- Ag (silver), Pd in dilute solid solution: ML-r²SCAN heat of solution from its element -0.22 eV
- Rh (rhodium), Y in dilute solid solution: ML-r²SCAN heat of solution from its element -1.12 eV
- bismuth-II, Ru in dilute solid solution: ML-r²SCAN+rVV10 heat of solution from its element 1.94 eV
- Sb in R-3m, dilute Cu solute: ML-r²SCAN+rVV10 heat of solution from its element 1.14 eV